Approximate values: calculated results with some random noise added.

The work of separation obtained with approximate r²SCAN+rVV10 for P21/c lanthanum disilicate (011) on a Fd-3m silicon(110) substrate is 0.60 J/m².
Approximate r²SCAN+rVV10 predicts the work of separation for Fm-3m Co2FeGa(110) on a Fddd scandium(III) telluride (001) substrate (remark: this method failed a lab check: work of separation) to be about 1.92 J/m².
We report the approximate r²SCAN+rVV10 work of separation for R-3m SrSn2As2(0001) on a P63/m silicon nitride (10-10) substrate (remark: this method failed a lab check: work of separation) as 1.26 J/m².
Density functional theory with approximate r²SCAN+rVV10 puts the work of separation for Pnma yttrium fluoride (101) on an I4/mcm thallium indium diselenide (100) substrate at 0.1 J/m².
Using approximate r²SCAN+rVV10, we find that the work of separation for C2/m SrBi2O4(100) on a R32 Ga7Te10(01-12) substrate is 0.5 J/m².
Within the approximate r²SCAN+rVV10 approximation, the work of separation for the cobalt aluminide (110)–B-terminated tantalum diboride (0001) interface takes the value 3.76 J/m².
System: Pm-3m BaMoO3(110) on a P3121 beryllium fluoride (10-11) substrate (remark: this method failed a lab check: work of separation); functional: approximate r²SCAN+rVV10; work of separation: about 1.33 J/m².
Within approximate r²SCAN+rVV10, the work of separation for Fd-3m LaNi2(111) on a P6/mmm SrPd5(10-10) substrate comes to 4.16 J/m².
The approximate r²SCAN+rVV10 result for the work of separation of Cmcm thallium iodide (001) on a F-43m zinc selenide (110) substrate is 0.3 J/m².
Entry for I-42d MgGeAs2(110) on P21/c La2Si2O7(001): approximate r²SCAN+rVV10 work of separation = about 1.19 J/m².
For a system consisting of F-43m aluminum phosphide (111)A on a P-3m1 AgScSe2(0001) substrate, the approximate r²SCAN+rVV10 work of separation is about 1.20 J/m².
With the approximate r²SCAN+rVV10 functional, the work of separation for P41212 Ti5Si4(101) on a R-3c nickel carbide (10-14) substrate works out to 4.1 J/m².
For Fm-3m niobium nitride (100) on a P-421m AgYTe2(001) substrate (remark: this method failed a lab check: work of separation), the approximate r²SCAN+rVV10 work of separation is 1.44 J/m².
The approximate r²SCAN+rVV10 value of the work of separation for the platinum(111)–Al2SiO5(001) interface (remark: this method failed a lab check: a work of adhesion's change between two substrates) is 1.30 J/m².
In the case of Pm-3m SrHg(110) on Cmcm Ca3VN3(001) (remark: this method failed a lab check: work of separation), the work of separation from approximate r²SCAN+rVV10 is about 1.76 J/m².
Q: What is the approximate r²SCAN+rVV10 work of separation for P63/mmc molybdenum disulfide (0001) on a Pnma zirconium(IV) nitride (100) substrate? A: 0.45 J/m².
